crystal, functional, remark, result
a-Sr₀.₈Y₀.₂O₁.₁/GaN interface, ML-r²SCAN with hybrid band edges, a learned potential made the glass; this method failed a lab check, conduction band offset (Sr₀.₈Y₀.₂O₁.₁ relative to GaN) 1.14 eV
a-B₀.₈Sc₀.₂O₁.₅/Si interface, ML-r²SCAN with hybrid band edges, a learned potential made the glass; this method failed a lab check, conduction band offset (B₀.₈Sc₀.₂O₁.₅ relative to Si) 2.87 eV
a-Si₀.₈Ta₀.₂O₁.₂₈N₀.₅₅/1L-WSe₂ interface, ML-r²SCAN with hybrid band edges, a learned potential made the glass; this method failed a lab check, conduction band offset (Si₀.₈Ta₀.₂O₁.₂₈N₀.₅₅ relative to WSe₂) 1.02 eV
a-Dy₀.₈Si₀.₂O₁.₆/4H-SiC interface, ML-r²SCAN with hybrid band edges, a learned potential made the glass; this method failed a lab check; 4f levels left out, conduction band offset (Dy₀.₈Si₀.₂O₁.₆ relative to 4H-SiC) 0.64 eV
a-B₀.₆Ca₀.₄O₁.₁₁N₀.₁₂/Si interface, ML-r²SCAN with hybrid band edges, a learned potential made the glass; this method failed a lab check, conduction band offset (B₀.₆Ca₀.₄O₁.₁₁N₀.₁₂ relative to Si) 2.26 eV
a-ZrO₂/InGaP₂ interface, ML-r²SCAN with hybrid band edges, a learned potential made the glass; this method failed a lab check, conduction band offset (ZrO₂ relative to InGaP₂) 1.41 eV
amorphous La0.6Ba0.4O1.3 on GaN, ML-r²SCAN with hybrid band edges, a learned potential made the glass; this method failed a lab check, conduction band offset (La₀.₆Ba₀.₄O₁.₃ relative to GaN) 1.31 eV
a-P₀.₇Nd₀.₃O₁.₆N₀.₄/GaN interface, ML-r²SCAN with hybrid band edges, a learned potential made the glass; this method failed a lab check; 4f levels left out, conduction band offset (P₀.₇Nd₀.₃O₁.₆N₀.₄ relative to GaN) 3.63 eV
a-Hf₀.₈P₀.₂O₁.₉/4H-SiC interface, ML-r²SCAN with hybrid band edges, a learned potential made the glass; this method failed a lab check, conduction band offset (Hf₀.₈P₀.₂O₁.₉ relative to 4H-SiC) 1.41 eV
a-Al₀.₆Ta₀.₄O₁.₅/SiGe interface, ML-r²SCAN with hybrid band edges, a learned potential made the glass; this method failed a lab check, conduction band offset (Al₀.₆Ta₀.₄O₁.₅ relative to SiGe) 1.57 eV
a-Ta₀.₉La₀.₁O₂.₄/1L-MoS₂ interface, ML-r²SCAN with hybrid band edges, a learned potential made the glass; this method failed a lab check, conduction band offset (Ta₀.₉La₀.₁O₂.₄ relative to MoS₂) 1.31 eV
a-ZnO₀.₈₆N₀.₁/4H-SiC interface, ML-r²SCAN with hybrid band edges, a learned potential made the glass; this method failed a lab check, conduction band offset (Zn₁O₀.₈₆N₀.₁ relative to 4H-SiC) -1.85 eV
a-Ge₀.₆Dy₀.₄O₁.₁N₀.₄₇/4H-SiC interface, ML-r²SCAN with hybrid band edges, a learned potential made the glass; this method failed a lab check; 4f levels left out, conduction band offset (Ge₀.₆Dy₀.₄O₁.₁N₀.₄₇ relative to 4H-SiC) -0.05 eV
a-La₀.₆Y₀.₄O₁.₅/GaN interface, ML-r²SCAN with hybrid band edges, a learned potential made the glass; this method failed a lab check, conduction band offset (La₀.₆Y₀.₄O₁.₅ relative to GaN) 1.61 eV
a-Sr₀.₆Zr₀.₄O₁.₀₂N₀.₂₅/4H-SiC interface, ML-r²SCAN with hybrid band edges, a learned potential made the glass; this method failed a lab check, conduction band offset (Sr₀.₆Zr₀.₄O₁.₀₂N₀.₂₅ relative to 4H-SiC) -0.08 eV
a-Mn₀.₇La₀.₃O₁.₁₃N₀.₄₈/4H-SiC interface, ML-r²SCAN with hybrid band edges, a learned potential made the glass; this method failed a lab check, conduction band offset (Mn₀.₇La₀.₃O₁.₁₃N₀.₄₈ relative to 4H-SiC) -0.38 eV
amorphous Tm0.5Si0.5O1.27N0.32 on GaN, ML-r²SCAN with hybrid band edges, a learned potential made the glass; this method failed a lab check; 4f levels left out, conduction band offset (Tm₀.₅Si₀.₅O₁.₂₇N₀.₃₂ relative to GaN) 2.40 eV
a-Hf₀.₆B₀.₄O₁.₅₄N₀.₁₇/4H-SiC interface, ML-r²SCAN with hybrid band edges, a learned potential made the glass; this method failed a lab check, conduction band offset (Hf₀.₆B₀.₄O₁.₅₄N₀.₁₇ relative to 4H-SiC) 1.17 eV
a-Ta₀.₆Si₀.₄O₂.₃/InGaAs₂ interface, ML-r²SCAN with hybrid band edges, a learned potential made the glass; this method failed a lab check, conduction band offset (Ta₀.₆Si₀.₄O₂.₃ relative to InGaAs₂) 2.37 eV
a-BTaO₄/InP interface, ML-r²SCAN with hybrid band edges, a learned potential made the glass; this method failed a lab check, conduction band offset (BTaO₄ relative to InP) 2.19 eV
a-Al₀.₅Ta₀.₅O₁.₄₅P₀.₃₆/GaN interface, ML-r²SCAN with hybrid band edges, a learned potential made the glass; this method failed a lab check, conduction band offset (Al₀.₅Ta₀.₅O₁.₄₅P₀.₃₆ relative to GaN) 1.75 eV
amorphous Ca2Sc2O5 on monolayer WSe2, ML-r²SCAN with hybrid band edges, a learned potential made the glass; this method failed a lab check, conduction band offset (Ca₂Sc₂O₅ relative to WSe₂) 2.74 eV
a-Sc₀.₇Hf₀.₃O₁.₄₁N₀.₁₆/4H-SiC interface, ML-r²SCAN with hybrid band edges, a learned potential made the glass; this method failed a lab check, conduction band offset (Sc₀.₇Hf₀.₃O₁.₄₁N₀.₁₆ relative to 4H-SiC) 0.47 eV
a-Al₀.₅Be₀.₅O₁.₀₇N₀.₁₂/GaSb interface, ML-r²SCAN with hybrid band edges, a learned potential made the glass; this method failed a lab check, conduction band offset (Al₀.₅Be₀.₅O₁.₀₇N₀.₁₂ relative to GaSb) 2.74 eV